Calculated results with some random noise added

approximate DFT-HSE06 predicts that H in an interstitial position adjacent to Ga on the Al site (H$_{i}$–Ga$_{Al}$) in aluminum nitride has a pair binding energy (positive means attraction) for neutral pair from neutral constituents of 0.02 eV.
approximate DFT-HSE06 gives a missing Si atom adjacent to Hf on the Si site (V$_{Si}$–Hf$_{Si}$) in α-quartz silica (space group P3$_2$21) (remark: Hf_Si–v_Si(-4) can rearrange into a lower defect; Hf_Si–v_Si(-4) has rearranged away from the named sites; Hf_Si–v_Si(-4) may not be converged; Hf_Si–v_Si can rearrange into a lower defect; v_Si(-4) may not be converged) a pair binding energy (positive means attraction) for (Hf$_{Si}$–V$_{Si}$)$^{4-}$ formed from Hf$_{Si}^{0}$ + V$_{Si}^{4-}$ of 1.69 eV.
approximate DFT-HSE06 predicts that Hf on the Zr site adjacent to Cl on the O site (Hf$_{Zr}$–Cl$_{O}$) in baddeleyite (zirconia) has a pair binding energy (positive means attraction) for E$_F$ at midgap of -0.14 eV.
approximate DFT-r2SCAN gives interstitial N diffusion in hafnium silicate (space group I4$_1$/amd) (zircon-type, q=-3) a barrier to migration in the [0 1 0] direction of 1.61 eV.